Approximate values from a learned model for real and hypothetical materials (not calculations)

Q: What does ML-r²SCAN give for rhombohedral Ca2LaZn9 [No. 166]?
A: The ε2 at 2 eV excluding the intraband (Drude) term is 16.0.

Q: What does ML-r²SCAN give for Ca2TcSi [P3112]?
A: The ε2 at 2 eV excluding the intraband (Drude) term is 13.7.

Q: What does ML-r²SCAN give for tetragonal Co10Ga3Ge6Pt3V2Y3 [No. 119]?
A: The ε2 at 2 eV excluding the intraband (Drude) term is 22.7.

Task: estimate the ML-r²SCAN result for Sr6In2Si3P4 [C2/m].
Answer: ε2 at 2 eV excluding the intraband (Drude) term 7.7

Q: What does ML-r²SCAN give for cubic Mo2VZn [No. 225]?
A: The ε2 at 2 eV excluding the intraband (Drude) term is 30.6.

Task: estimate the ML-r²SCAN result for cubic AgCoMnV [No. 216].
Answer: ε2 at 2 eV excluding the intraband (Drude) term 25.2

Q: What does ML-r²SCAN give for monoclinic Ir6MgZr2 [No. 12]?
A: The ε2 at 2 eV excluding the intraband (Drude) term is 31.0.

Q: What does ML-r²SCAN give for rhombohedral MgPd2Sc4 [No. 166]?
A: The ε2 at 2 eV excluding the intraband (Drude) term is 10.0.

Q: What does ML-r²SCAN+rVV10 give for Ta3Al3V3Ga2Sn2Ru8 [Pm-3m]?
A: The ε2 at 2 eV excluding the intraband (Drude) term is 28.5.

Task: estimate the ML-r²SCAN result for orthorhombic Al2CoRh [No. 67].
Answer: ε2 at 2 eV excluding the intraband (Drude) term 16.3

Q: What does ML-r²SCAN give for orthorhombic Cu3Sr3Zn [No. 44]?
A: The ε2 at 2 eV excluding the intraband (Drude) term is 9.4.

Task: estimate the ML-r²SCAN result for orthorhombic Al4CuMg2Rh [No. 38].
Answer: ε2 at 2 eV excluding the intraband (Drude) term 16.7

Task: estimate the ML-r²SCAN result for orthorhombic Au2MgNi [No. 65].
Answer: ε2 at 2 eV excluding the intraband (Drude) term 19.1

Task: estimate the ML-r²SCAN+rVV10 result for orthorhombic C7Ca6Ir3Na [No. 71].
Answer: ε2 at 2 eV excluding the intraband (Drude) term 5.63

Task: estimate the ML-r²SCAN result for orthorhombic AgIrY2 [No. 31].
Answer: ε2 at 2 eV excluding the intraband (Drude) term 15.8

Task: estimate the ML-r²SCAN+rVV10 result for Sr3GeO [P4/mbm].
Answer: ε2 at 2 eV excluding the intraband (Drude) term 8.8

Q: What does ML-r²SCAN give for hexagonal Al3IrMg3V2 [No. 189]?
A: The ε2 at 2 eV excluding the intraband (Drude) term is 22.5.

Task: estimate the ML-r²SCAN result for Ca2Hf2MgNbCo [Pmc21].
Answer: ε2 at 2 eV excluding the intraband (Drude) term 18.9

Q: What does ML-r²SCAN+rVV10 give for orthorhombic Ir4Sr3Zn4 [No. 71]?
A: The ε2 at 2 eV excluding the intraband (Drude) term is 22.7.

Task: estimate the ML-r²SCAN result for tetragonal IrRhSiTi [No. 119].
Answer: ε2 at 2 eV excluding the intraband (Drude) term 22.2

Task: estimate the ML-r²SCAN result for Y2PtZn3In4 [P-4m2].
Answer: ε2 at 2 eV excluding the intraband (Drude) term 20.5

Q: What does ML-r²SCAN give for tetragonal Ag2AlHf3V3 [No. 139]?
A: The ε2 at 2 eV excluding the intraband (Drude) term is 22.8.

Q: What does ML-r²SCAN+rVV10 give for monoclinic La4PSe2Si [No. 10]?
A: The ε2 at 2 eV excluding the intraband (Drude) term is 5.66.

Task: estimate the ML-r²SCAN result for orthorhombic Co2Ge3Rh3 [No. 55].
Answer: ε2 at 2 eV excluding the intraband (Drude) term 21.7

Q: What does ML-r²SCAN give for orthorhombic Mn5Pt6Sn [No. 65]?
A: The ε2 at 2 eV excluding the intraband (Drude) term is 26.0.

Q: What does ML-r²SCAN give for orthorhombic Ir3Ni5Y [No. 36]?
A: The ε2 at 2 eV excluding the intraband (Drude) term is 26.4.

Task: estimate the ML-r²SCAN result for tetragonal Ag4Ir3La [No. 123].
Answer: ε2 at 2 eV excluding the intraband (Drude) term 21.4

Task: estimate the ML-r²SCAN result for trigonal AuOZn6 [No. 156].
Answer: ε2 at 2 eV excluding the intraband (Drude) term 18.0

Q: What does ML-r²SCAN give for orthorhombic BaCuIr2Ni3RhSn4 [No. 38]?
A: The ε2 at 2 eV excluding the intraband (Drude) term is 16.4.

Q: What does ML-r²SCAN give for SrGaNi2Ge4 [Amm2]?
A: The ε2 at 2 eV excluding the intraband (Drude) term is 16.7.

Task: estimate the ML-r²SCAN result for hexagonal AsCNbSc [No. 187].
Answer: ε2 at 2 eV excluding the intraband (Drude) term 17.2

Q: What does ML-r²SCAN give for tetragonal Ag4Cd8Pb [No. 139]?
A: The ε2 at 2 eV excluding the intraband (Drude) term is 19.5.